Properties predicted by machine learning (not calculations):

When BaSrMgWO6 (F-43m) (at 300 K) is calculated with ML-r²SCAN, the κ<sub>lat</sub> without phonon-isotope scattering is 3.03 W/mK.
When Co<sub>4</sub>Bi<sub>2</sub>O<sub>9</sub> (Pbam, orthorhombic) (for T = 300 K) is calculated with ML-r²SCAN, the κ<sub>lat</sub> without phonon-isotope scattering is 9.1 W/mK.
We ran ML-r²SCAN on Na<sub>3</sub>CuAs<sub>2</sub>Se<sub>2</sub> (P-4m2, tetragonal) and found that its Tr(κ<sub>L</sub>)/3 of the isotopically pure material at 300 K (BTE, r2SCAN functional) is 1.06 W/mK.
When GaBa<sub>2</sub>N<sub>3</sub> (Immm, orthorhombic) (for T = 300 K) is calculated with ML-r²SCAN, the κ<sub>lat</sub> without phonon-isotope scattering is 2.78 W/mK.
When K<sub>2</sub>Rb<sub>3</sub>IO<sub>6</sub> (C2/m, monoclinic) (for T = 300 K) is calculated with ML-r²SCAN, the κ<sub>lat</sub> without phonon-isotope scattering is 1.54 W/mK.
When Cu<sub>4</sub>Be<sub>2</sub>K<sub>2</sub>SiGeAs<sub>6</sub> (P2<sub>1</sub>, monoclinic) (for T = 300 K) is calculated with ML-r2SCAN+rVV10, the κ<sub>lat</sub> without phonon-isotope scattering is 1.30 W/mK.
When SnAl<sub>2</sub>ZnP<sub>4</sub> (Pc, monoclinic) is calculated with ML-r2SCAN+rVV10, the Tr(κ<sub>L</sub>)/3 of the isotopically pure material at 300 K (BTE, r2SCAN functional) is 30.6 W/mK.
We ran ML-r²SCAN on BiKGeO<sub>4</sub> (P2<sub>1</sub>/m, monoclinic) and found that its Tr(κ<sub>L</sub>)/3 of the isotopically pure material at 300 K (BTE, r2SCAN functional) is 1.26 W/mK.
We ran ML-r2SCAN+U on MnSnAsO6 (P42nm) (at 300 K) and found that its κ<sub>lat</sub> without phonon-isotope scattering is 19.9 W/mK.
We ran ML-r2SCAN+rVV10 on TiCs<sub>3</sub>Cl<sub>7</sub> (P4/mbm, tetragonal) (temperature: 300) and found that its Tr(κ<sub>L</sub>)/3 of the isotopically pure material at 300 K (BTE, r2SCAN functional) is 0.46 W/mK.
We ran ML-r²SCAN on Ca3SnSe4 (P2/c) (at 300 K) and found that its κ<sub>lat</sub> without phonon-isotope scattering is 2.75 W/mK.
We ran ML-r²SCAN on MgKSb<sub>3</sub>P (P2<sub>1</sub>/m, monoclinic) and found that its Tr(κ<sub>L</sub>)/3 of the isotopically pure material at 300 K (BTE, r2SCAN functional) is 1.37 W/mK.
When UCsO<sub>3</sub>Cl (P2<sub>1</sub>/m, monoclinic) (for T = 300 K) is calculated with ML-r²SCAN, the κ<sub>lat</sub> without phonon-isotope scattering is 0.94 W/mK.
We ran ML-r2SCAN+rVV10 on Mn<sub>3</sub>BaS<sub>4</sub> (P2<sub>1</sub>/m, monoclinic) (for T = 300 K) and found that its κ<sub>lat</sub> without phonon-isotope scattering is 1.38 W/mK.
We ran ML-r²SCAN on CdBeGe<sub>2</sub>As<sub>4</sub> (I-4, tetragonal) and found that its Tr(κ<sub>L</sub>)/3 of the isotopically pure material at 300 K (BTE, r2SCAN functional) is 14.4 W/mK.
When Rb2NbReMo2O14 (Cccm) (at 300 K) is calculated with ML-r2SCAN+U, the κ<sub>lat</sub> without phonon-isotope scattering is 0.73 W/mK.